formula	symmetry	case	method	remark	result
rhombohedral C4 Ca2 Cu3 Ir4 Sr10 Zn11	R3m, #160	-	ML-r2SCAN	-	total DOS at the Fermi energy calculated with SOC 0.477 per eV per atom
trigonal Fe1 Ir1 Lu1 O6	P-31c, #163	at 300 K	ML-r²SCAN+U	-	phononic thermal diffusivity 1.75 mm²/s
monoclinic Ag1 Pt4 Si1	C2/c, #15	-	ML-r2SCAN	-	interband ε_2 at 1.5 eV 24.8
monoclinic VMo6H13C6N2	P21/c, #14	-	ML-r²SCAN+rVV10	-	theoretical density 4.96 g cm⁻³
Al (110) deposited on AgInTe2 (001), lattice match 3	-	-	ML-r²SCAN+rVV10 with HSE06 band edges	this method failed a lab check	Φ_Bp 0.42 eV
tetragonal N4 Si1 Sr1 W1	I-4, #82	-	ML-r2SCAN	-	cohesive energy per atom 5.84 eV per atom
BaVZn5F16	C2/m	-	ML-PBEsol+U	-	infrared intensity sum 6420 km/mol
trigonal Ac1 H8 Li1 Zn2	P-3, #147	-	ML-r²SCAN shifted to the HSE06 gap	-	Abbe value 22.4
tetragonal Ir5 Mn1 Pd2	I4/mmm, #139	-	ML-r2SCAN	-	T_Debye 374 K
tetragonal Au1 H1 O1	I4/mmm, #139	-	ML-r2SCAN	-	vibrational energy at 0 K 126 meV/atom
Y2PtAuCr4	Amm2	-	ML-r2SCAN	-	volume per atom 18.5 Å3/atom
orthorhombic Ga1 Mn2 Pd1	Pmmm, #47	-	ML-r2SCAN	-	√⟨v_F²⟩ 4.45 ×10⁵ m/s
trigonal F6 Fr1 Na1 Th1	P-3, #147	-	ML-r2SCAN	-	CB1–CB2 separation 0.21 eV
orthorhombic O6 S1 Sr3	Cmc21, #36	-	ML-r2SCAN	-	longitudinal sound velocity v_L 4.56 km/s
hexagonal Ga1 S7 Sm3 Zn1	P63, #173	-	ML-r2SCAN	-	specific heat capacity at constant volume c_V (T = 298 K) 0.339 J g⁻¹ K⁻¹
BiCa2O2(AsO4)	Pnma	-	ML-r2SCAN	-	bulk/shear modulus ratio 2.13